ML-r2SCAN shifted to the HSE06 gap predicts that K6OF4 (Cc) has a long-wavelength Δn of 0.013.
ML-r2SCAN shifted to the HSE06 gap predicts that CdAgAs3O9 (P-1) has a long-wavelength Δn of 0.04.
ML-r2SCAN+rVV10 shifted to the HSE06 gap gives KCeSe2 (R-3m) a long-wavelength Δn of 0.11.
ML-r2SCAN+rVV10 shifted to the HSE06 gap gives K4Na3AgCl8 (R-3m) a long-wavelength Δn of 0.004.
ML-r2SCAN+U+rVV10 shifted to the HSE06 gap predicts that FrTlFe2Cl8 (I-42m) has a long-wavelength Δn of 0.015.
ML-r2SCAN+rVV10 shifted to the HSE06 gap gives Y4Al4O11 (P1) a long-wavelength Δn of 0.11.
ML-r2SCAN+rVV10 shifted to the HSE06 gap predicts that C12H10Ta2O16 (P-3) has a long-wavelength Δn of 0.10.
ML-r2SCAN+U+rVV10 shifted to the HSE06 gap gives KTlFe2Cl8 (C2/m) a long-wavelength Δn of 0.05.
ML-r2SCAN+rVV10 shifted to the HSE06 gap gives C8H4FAs3O3 (P-1) a long-wavelength Δn of 0.4.
ML-r2SCAN shifted to the HSE06 gap predicts that BaAg2F8 (C2/c) has a long-wavelength Δn of 0.23.
ML-r2SCAN+rVV10 shifted to the HSE06 gap gives Cs2GeBr5F (I4mm) a long-wavelength Δn of 0.04.
ML-r2SCAN+rVV10 shifted to the HSE06 gap predicts that CeOBr2 (R3m) has a long-wavelength Δn of 0.12.
ML-r2SCAN+rVV10 shifted to the HSE06 gap predicts that C8H8FNbS (Cc) has a long-wavelength Δn of 0.19.
ML-r2SCAN+rVV10 shifted to the HSE06 gap predicts that MgZn2In2Se6 (P63/mmc) has a long-wavelength Δn of 0.08.
ML-r2SCAN+U shifted to the HSE06 gap predicts that Na3Li3Mn2Ni2O10 (P-1) has a long-wavelength Δn of 0.4.
ML-r2SCAN+rVV10 shifted to the HSE06 gap predicts that MoAsOF9 (P1) has a long-wavelength Δn of 0.08.
ML-r2SCAN shifted to the HSE06 gap predicts that cesium bromate (R3m) has a long-wavelength Δn of 0.15.
ML-r2SCAN+rVV10 shifted to the HSE06 gap gives C18H16Cl2N4Pd (P-1) a long-wavelength Δn of 0.3.
ML-r2SCAN shifted to the HSE06 gap gives Pr2TeSe2 (Pnma) a long-wavelength Δn of 0.10.
ML-r2SCAN+rVV10 shifted to the HSE06 gap predicts that YNaI4 (C2/m) has a long-wavelength Δn of 0.06.
ML-r2SCAN shifted to the HSE06 gap predicts that MgSr4O5 (I4/m) has a long-wavelength Δn of 0.007.
ML-r2SCAN+rVV10 shifted to the HSE06 gap gives C8H14Sb4OS (P-1) a long-wavelength Δn of 0.27.
ML-r2SCAN+U shifted to the HSE06 gap gives BaSm2CoO5 (Pnma) a long-wavelength Δn of 0.03.
ML-r2SCAN+rVV10 shifted to the HSE06 gap predicts that Tl4GeSiS6 (Cm) has a long-wavelength Δn of 0.14.
ML-r2SCAN+rVV10 shifted to the HSE06 gap predicts that Cs2Si2 (P63/mmc) has a long-wavelength Δn of 0.16.
ML-r2SCAN+rVV10 shifted to the HSE06 gap predicts that C10H9Cl4As3Pt (P21/m) has a long-wavelength Δn of 0.22.
ML-r2SCAN+rVV10 shifted to the HSE06 gap gives (NH4)2TiP4Se13 (P-1) a long-wavelength Δn of 0.23.
ML-r2SCAN shifted to the HSE06 gap predicts that Ca2Y2O5 (Ccc2) has a long-wavelength Δn of 0.03.
ML-r2SCAN shifted to the HSE06 gap predicts that NbVO4F2 (P21) has a long-wavelength Δn of 0.25.
ML-r2SCAN shifted to the HSE06 gap predicts that defect chalcopyrite cobalt thiogallate has a long-wavelength Δn of 0.018.
ML-r2SCAN+rVV10 shifted to the HSE06 gap gives LiCd2LaSe4 (P2/m) a long-wavelength Δn of 0.07.
ML-r2SCAN+U shifted to the HSE06 gap gives Tc2(AsO4)(OH) (Pnnm) a long-wavelength Δn of 0.13.